1. Zn2C [Fm-3m]: ML-r2SCANh high-frequency relative permittivity 9
2. CdCo2F6 [P-31m]: ML-r2SCAN+U and HSE06 high-frequency relative permittivity 2.4
3. Ba8ZnCu3Bi4Sb [P1]: ML-r²SCAN r2SCAN-calculated ε_inf 12
4. cubic K₃SbO₄ [I4̄3m]: ML-r²SCAN r2SCAN-calculated ε_inf 2.7
5. tetragonal Hg₂PbS₄ [I4̄]: ML-r²SCAN r2SCAN-calculated ε_inf 9
6. hexagonal MoTeSe [P6₃mc]: ML-r²SCAN r2SCAN-calculated ε_inf 15
7. monoclinic LiLuP₄O₁₂ [C2/c]: ML-r²SCAN high-frequency relative permittivity 2.6
8. monoclinic PbGe₃O₇ [P2₁/m]: ML-HSE high-frequency relative permittivity 3.9
9. orthorhombic SrTcO₃ [Pnma]: ML-HSE high-frequency relative permittivity 6.0
10. orthorhombic Mg₄CdSiS₈ [Cmc2₁]: ML-r²SCAN r2SCAN-calculated ε_inf 5.1
11. orthorhombic BaZrSe₃ (barium zirconium selenide) [Pnma]: ML-r²SCAN r2SCAN-calculated ε_inf 9
12. rhombohedral ordered Mg₀.₈Zn₀.₂S [R3m]: ML-r²SCAN high-frequency relative permittivity 4.1
13. Mg2Ga2TeS4 [Imma]: ML-r2SCAN and r2SCAN+rVV10 high-frequency relative permittivity 6.1
14. orthorhombic CsCuSe₄ [P2₁2₁2₁]: ML-HSE high-frequency relative permittivity 6.1
15. orthorhombic CoGa₂HfN₄ [Pmn2₁]: ML-r²SCAN high-frequency relative permittivity 6.8
16. monoclinic TiTeSe₄ [P2/m]: ML-r²SCAN r2SCAN-calculated ε_inf 20